Machine-learning estimates, not calculations

crystal; method; remark; W_sep [J m-2]
R-3m PdCoO2(0001) on P63mc CdSe(11-20); estimated r2SCAN+rVV10; this method failed a lab check: work of separation; 2.13
cubic Ni(100) on a monoclinic TaAs2(20-1) substrate; estimated r2SCAN+rVV10; -; 3.25
Pm-3n Mo3Si(100) on Fm-3m TiC(100); estimated r2SCAN+rVV10; -; 2.78
hexagonal Sr(0001) on a rhombohedral Mo3Te4(10-11) substrate; estimated r2SCAN+rVV10; -; 1.85
monoclinic Ni3Sn4(20-1) on an orthorhombic LaOS(111) substrate; estimated r2SCAN+rVV10; this method failed a lab check: work of separation; 1.34
TaN(11-20) [P-62m] on a hexagonal YCo5(11-21) substrate; estimated r2SCAN+rVV10; -; 3.09
hexagonal Tm(10-11) on a rhombohedral KNdS2(0001) substrate; estimated r2SCAN+rVV10; this method failed a lab check: work of separation; 0.4
trigonal Sc2C(0001) on a triclinic Ca2V2O7(001) substrate; estimated r2SCAN+rVV10; this method failed a lab check: work of separation; 2.73
rhombohedral Al2O3(01-12) on a cubic Ar(110) substrate; estimated r2SCAN+rVV10; -; 0.16
Pd(111)/β-silicon nitride-structured Si3N4(0001); estimated r2SCAN+rVV10; this method failed its lab check; 2.28
trigonal Ta2N(0001) on a hexagonal ZrTe(10-10) substrate; estimated r2SCAN+rVV10; -; 2.41
Cmcm NiB(010) on Pm-3m ScAl3(111); estimated r2SCAN+rVV10; -; 2.95